According to ML-HSE06 + SOC, Al0.3125Ga0.6875As/Al0.0625Ga0.9375Sb on GaAs0.125Sb0.875(001) (remark: this method failed a lab check) has a valence band offset of Al$_{0.3125}$Ga$_{0.6875}$As with respect to Al$_{0.0625}$Ga$_{0.9375}$Sb of -0.49 eV.
According to ML-HSE06 + SOC, the interface of Al$_{0.0625}$Ga$_{0.9375}$As with GaAs$_{0.9375}$Sb$_{0.0625}$ on GaAs$_{0.625}$Sb$_{0.375}$(001) (remark: this method failed a lab check) has a valence band offset of Al$_{0.0625}$Ga$_{0.9375}$As with respect to GaAs$_{0.9375}$Sb$_{0.0625}$ of -0.09 eV.
According to ML-HSE06 + SOC, the interface of In$_{0.3125}$Ga$_{0.6875}$As$_{0.1875}$P$_{0.8125}$ with In$_{0.25}$Al$_{0.5}$Ga$_{0.25}$As$_{0.9375}$Sb$_{0.0625}$ on GaAs(110) (remark: this method failed a lab check) has a valence band offset of In$_{0.3125}$Ga$_{0.6875}$As$_{0.1875}$P$_{0.8125}$ with respect to In$_{0.25}$Al$_{0.5}$Ga$_{0.25}$As$_{0.9375}$Sb$_{0.0625}$ of -0.34 eV.
At the ML-HSE06 + SOC level, GaAs0.625Sb0.375/Zn0.5625Cd0.1875Mg0.25S0.3125Se0.6875 on In0.8125Al0.1875P(001) (remark: this method failed a lab check) shows a valence band offset of GaAs$_{0.625}$Sb$_{0.375}$ with respect to Zn$_{0.5625}$Cd$_{0.1875}$Mg$_{0.25}$S$_{0.3125}$Se$_{0.6875}$ of 1.58 eV.
According to ML-HSE06 + SOC, the interface of Al$_{0.875}$Ga$_{0.125}$As with Al$_{0.375}$Ga$_{0.625}$As$_{0.625}$P$_{0.375}$ on GaAs(001) (remark: this method failed a lab check) has a valence band offset of Al$_{0.875}$Ga$_{0.125}$As with respect to Al$_{0.375}$Ga$_{0.625}$As$_{0.625}$P$_{0.375}$ of -0.18 eV.
According to ML-HSE06 + SOC, the interface of In$_{0.1875}$Al$_{0.8125}$As$_{0.125}$P$_{0.875}$ with In$_{0.1875}$Ga$_{0.8125}$P on GaAs$_{0.3125}$Sb$_{0.6875}$(001) (remark: this method failed a lab check) has a valence band offset of In$_{0.1875}$Al$_{0.8125}$As$_{0.125}$P$_{0.875}$ with respect to In$_{0.1875}$Ga$_{0.8125}$P of -0.40 eV.
At the ML-HSE06 + SOC level, the interface of Zn$_{0.625}$Mg$_{0.375}$Te with Hg$_{0.625}$Zn$_{0.375}$Se on InP$_{0.5625}$Sb$_{0.4375}$(110) (remark: this method failed a lab check) shows a valence band offset of Zn$_{0.625}$Mg$_{0.375}$Te with respect to Hg$_{0.625}$Zn$_{0.375}$Se of 0.06 eV.
According to ML-HSE06 + SOC, the interface of In$_{0.1875}$Ga$_{0.8125}$P$_{0.625}$Sb$_{0.375}$ with Si$_{0.65625}$Ge$_{0.34375}$ on Ge(001) (remark: this method failed a lab check) has a valence band offset of In$_{0.1875}$Ga$_{0.8125}$P$_{0.625}$Sb$_{0.375}$ with respect to Si$_{0.65625}$Ge$_{0.34375}$ of 0.22 eV.
According to ML-HSE06 + SOC, In0.3125Ga0.6875As/AlAs0.375P0.625 on GaAs(001) (remark: this method failed a lab check) has a valence band offset of In$_{0.3125}$Ga$_{0.6875}$As with respect to AlAs$_{0.375}$P$_{0.625}$ of 0.90 eV.
According to ML-HSE06 + SOC, In0.4375Ga0.5625As0.1875P0.8125/AlAs0.8125Sb0.1875 on Ge(001) (remark: this method failed a lab check) has a valence band offset of In$_{0.4375}$Ga$_{0.5625}$As$_{0.1875}$P$_{0.8125}$ with respect to AlAs$_{0.8125}$Sb$_{0.1875}$ of -0.16 eV.
At the ML-HSE06 + SOC level, the interface of Zn$_{0.875}$Mg$_{0.125}$Se$_{0.25}$Te$_{0.75}$ with In$_{0.75}$Al$_{0.25}$As$_{0.375}$P$_{0.625}$ on InP(001) (remark: this method failed a lab check) shows a valence band offset of Zn$_{0.875}$Mg$_{0.125}$Se$_{0.25}$Te$_{0.75}$ with respect to In$_{0.75}$Al$_{0.25}$As$_{0.375}$P$_{0.625}$ of 0.22 eV.
According to ML-HSE06 + SOC, the interface of MgSe$_{0.75}$Te$_{0.25}$ with Si$_{0.78125}$Ge$_{0.21875}$ on Si(001) (remark: this method failed a lab check) has a valence band offset of MgSe$_{0.75}$Te$_{0.25}$ with respect to Si$_{0.78125}$Ge$_{0.21875}$ of -0.81 eV.